Machine-learning estimates, not calculations

## orthorhombic NiSi(011) deposited on body-centered tetragonal In(001)
ML-r2SCAN+rVV10 results
work of separation: 1.7 J/m²

## Im-3m Fe(110) on Fd-3m YPt2(111)
ML-r2SCAN+rVV10 results
work of separation: 3.65 J/m²

## orthorhombic TiSi(110) deposited on tetragonal TaP(001)
ML-r2SCAN+rVV10 results
work of separation: 3.79 J/m²

## rhombohedral Pt₃Te₄(0001) deposited on L-Mg₂NF(001)
ML-r2SCAN+rVV10 results
remark: this method failed a lab check: work of separation
work of separation: 0.49 J/m²

## P-3m1 Sc2C(0001) on I4/m Ti5Te4(100)
ML-r2SCAN+rVV10 results
work of separation: 1.23 J/m²

## R-3m SrSn2As2(0001) on Fm-3m Ir(111)
ML-r2SCAN+rVV10 results
work of separation: 2.16 J/m²

## cubic CsBr(110) deposited on perovskite LaLuO₃(100)
ML-r2SCAN+rVV10 results
work of separation: 0.68 J/m²

## hexagonal Mg(0001) deposited on anti-Ruddlesden-Popper Ca₄P₂O(001)
ML-r2SCAN+rVV10 results
remark: this method failed a lab check: work of separation
work of separation: 0.71 J/m²

## orthorhombic NiSi(111) deposited on tetragonal SrS₂(001)
ML-r2SCAN+rVV10 results
remark: this method failed a lab check: work of separation
work of separation: 2.14 J/m²

## P63mc InN(0001)A on R-3m Ca2PI(0001)
ML-r2SCAN+rVV10 results
work of separation: 0.56 J/m²

## β-W(100) deposited on cubic YN(100)
ML-r2SCAN+rVV10 results
remark: this method failed a lab check: work of separation
work of separation: 3.47 J/m²

## AgMg(110) bonded to anti-anatase-structured Mo₂N(100)
ML-r2SCAN+rVV10 results
remark: this method has passed no lab check, and failed one on pairs that react
work of separation: 2.19 J/m²

## β′-TaRu(101) deposited on cubic ScPt(110)
ML-r2SCAN+rVV10 results
work of separation: 3.37 J/m²

## cubic ZrN(100) deposited on tetragonal Sn(101)
ML-r2SCAN+rVV10 results
work of separation: 1.37 J/m²

## L21 Co₂FeAl(111) deposited on orthorhombic AlGaN₂(010) [wurtzite (10-10)]
ML-r2SCAN+rVV10 results
remark: this method failed a lab check: work of separation
work of separation: 2.3 J/m²

## tetragonal BaTiO₃(110) deposited on cubic GaP(100)
ML-r2SCAN+rVV10 results
work of separation: 1.15 J/m²

## bcc Li(100) deposited on cubic Y₂Ti₂O₇(100)
ML-r2SCAN+rVV10 results
remark: this method failed a lab check: work of separation
work of separation: 1.66 J/m²

## Fm-3m Pt(100) on I-43d Bi4Si3O12(100)
ML-r2SCAN+rVV10 results
remark: this method failed a lab check: work of separation
work of separation: 1.54 J/m²

## I4/mcm KInTe2(100) on R-3m Sb2Te2Se(0001)
ML-r2SCAN+rVV10 results
work of separation: 0.24 J/m²

## monoclinic CuAl(101̄) deposited on orthorhombic SrCaGe(001)
ML-r2SCAN+rVV10 results
remark: this method failed a lab check: work of separation
work of separation: 1.74 J/m²

## cubic Co₂MnSi(211) deposited on fcc Pt(100)
ML-r2SCAN+rVV10 results
work of separation: 4.62 J/m²

## orthorhombic LaRh(010) deposited on SiO₂(001) (P4₁2₁2)
ML-r2SCAN+rVV10 results
remark: this method failed a lab check: work of separation
work of separation: 2.2 J/m²

## tetragonal MoSi₂(001) deposited on tetragonal AlInP₂(100) [zincblende (110)]
ML-r2SCAN+rVV10 results
remark: this method failed a lab check: work of separation
work of separation: 1.7 J/m²

## rhombohedral MgB₉N(0001) deposited on orthorhombic Si₂N₂O(100)
ML-r2SCAN+rVV10 results
work of separation: 2.67 J/m²

## fcc Ag(110) deposited on cubic CaO(100)
ML-r2SCAN+rVV10 results
remark: this method failed a lab check: work of separation
work of separation: 0.72 J/m²

## P3221 CaIr2P2(10-10) on P42/mnm MnF2(110)
ML-r2SCAN+rVV10 results
work of separation: 1.17 J/m²

## double perovskite Ca₃WO₆(001) deposited on monoclinic AlNbO₄(001)
ML-r2SCAN+rVV10 results
work of separation: 1.33 J/m²

## F-43m GaP(110) on P-43m Cu3TaSe4(110)
ML-r2SCAN+rVV10 results
work of separation: 0.85 J/m²

## Ca(001) bonded to C40-structured NbSi₂(0001)
ML-r2SCAN+rVV10 results
remark: this method has passed no lab check, and failed one on pairs that react
work of separation: 1.93 J/m²

## Fd-3m ZnRh2O4(100) on F-43m NbRuSb(100)
ML-r2SCAN+rVV10 results
work of separation: 3.43 J/m²

## I-42m Cu2WS4(001) on Fm-3m NaCl(100)
ML-r2SCAN+rVV10 results
work of separation: 0.23 J/m²

## rhombohedral MgPSe₃(0001) deposited on cubic BP(111)B
ML-r2SCAN+rVV10 results
work of separation: 0.32 J/m²